## Mn3WN4 [I-42m]
ML-hybrid DFT (HSE06) results
predicted band gap E_g: 2.07 eV

## Tl2ScBr5 [Pnma]
ML-GW (G0W0 from HSE06) results
predicted band gap E_g: 4.70 eV

## Na7Be3Ge6BiO21 [Ccc2]
ML-hybrid DFT (HSE06) results
predicted band gap E_g: 3.71 eV

## Li5Be2Ga3As4P2 [P-4m2]
ML-hybrid DFT (HSE06) results
predicted band gap E_g: 1.53 eV